Machine-learning estimates, not calculations

ML-predicted HSE run on 4H-SiC, (Mg_Si–N_i) defect complex (remark: shallow levels aren't counted) finished: donor level (0/+1) above E_v = 0.57 eV
surrogate HSE run on wurtzite GaN in P63mc, Sn on Ga's site next to Ti on Ga's site finished: complex binding energy (positive means attraction) for Sn_Ga[+1] + Ti_Ga[+1] ⇌ (Sn_Ga-Ti_Ga)[+2] = -0.42 eV
ML-predicted HSE run on rutile SnO2 in No. 136, W_i migration, q=+2 finished: migration barrier = 1.52 eV
ML-HSE run on zincblende Si0.5Ge0.5 in No. 216, (Al_Si–B_Si) defect complex, ordered alloy structure finished: complex binding energy (positive means attraction) for neutral pair from neutral constituents = -0.28 eV